{"compound": "Pt3Si(10-1) [C2/m]/TiSi2(021) [Cmcm]", "method": "ML-r2SCAN+rVV10", "shortest distance across [Å]": 2.23}
{"compound": "Fm-3m Pt(110) on I4/mmm SnF4(001), fit 2", "method": "ML-r2SCAN+rVV10", "shortest distance across [Å]": 2.34}
{"compound": "SnS2(0001) [P-3m1]/CuAlO2(11-20) [P6_3/mmc]", "method": "ML-r2SCAN+rVV10", "shortest distance across [Å]": 2.61}
{"compound": "PtSi(011) [Pnma]/Ca4Al6O13(100) [I-43m]", "method": "ML-r2SCAN+rVV10", "shortest distance across [Å]": 1.62}
{"compound": "ZnGa2Te4(100) [I-4]/ZnSe(100) [F-43m]", "method": "ML-r2SCAN+rVV10", "shortest distance across [Å]": 2.42}
{"compound": "Mo3Te4(10-11) [R-3]/MoO3(100) [Pnma]", "method": "ML-r2SCAN+rVV10", "shortest distance across [Å]": 2.27}
{"compound": "Ta2C(0001) [P-3m1]/Ba4Ta2O9(0001) [P6_3/m]", "method": "ML-r2SCAN+rVV10", "shortest distance across [Å]": 3.38}
{"compound": "Mo5Si3(110) [I4/mcm]/BiScO3(010) [Cc]", "method": "ML-r2SCAN+rVV10", "shortest distance across [Å]": 1.86}
{"compound": "HfC(100) [Fm-3m]/Ag2GeS3(110) [Cmc2_1], lattice match 2", "method": "ML-r2SCAN+rVV10", "shortest distance across [Å]": 1.97}
{"compound": "Fm-3m LaSb(100) on Fm-3m PbTe(100), fit 2", "method": "ML-r2SCAN+rVV10", "shortest distance across [Å]": 3.19}
{"compound": "Cmcm CrB(010) on Fd-3m Ge(111), fit 2", "method": "ML-r2SCAN+rVV10", "shortest distance across [Å]": 2.30}
{"compound": "YB4(100) [P4/mbm]/Ti2N(110) [P4_2/mnm]", "method": "ML-r2SCAN+rVV10", "shortest distance across [Å]": 2.13}
{"compound": "Ti3SiC2(0001) [P6_3/mmc]/SrTiO3(100) [Pm-3m]", "method": "ML-r2SCAN+rVV10", "shortest distance across [Å]": 2.04}
{"compound": "AlInN2(100) [Pmc2_1] [wurtzite (11-20)]/La2Zr2O7(110) [Fd-3m]", "method": "ML-r2SCAN+rVV10", "shortest distance across [Å]": 1.81}
{"compound": "BaTiO3(100) [P4mm]/Co2B(211) [I4/mcm]", "method": "ML-r2SCAN+rVV10", "shortest distance across [Å]": 1.77}
{"compound": "Na(100) [Im-3m]/CdTe(110) [F-43m]", "method": "ML-r2SCAN+rVV10", "shortest distance across [Å]": 2.96}